formula	space group	theory	result
CaCoCuPdO4	P-1	ML-r2SCAN+U	vibrational Helmholtz free energy at 100 K 59 meV/atom
AgAsCrO6	P42nm, No. 102	ML-r2SCAN+U	first-order pressure coefficient of the electronic gap 6 meV/GPa